Neural-network predictions for known or invented materials (not simulated directly)

ML-r2SCAN+rVV10 run on FeCo(110)/RbBr(100) junction (remark: this method failed a lab check) finished: work of separation = 0.45 J/m^2
ML-r2SCAN+rVV10 run on TiO₂(112) (I4₁/amd)/MoSi₂(101) junction (remark: this method failed a lab check) finished: work of separation = 1.36 J/m^2
ML-r2SCAN+rVV10 run on Ta₂AlC(0001)/SbI₃(0001) junction (remark: this method failed a lab check) finished: work of separation = 1.75 J/m^2
ML-r2SCAN+rVV10 run on P4/mmm TiAl(110) on Pnma Cr3C2(001) (remark: this method failed a lab check) finished: work of separation = 4.33 J/m^2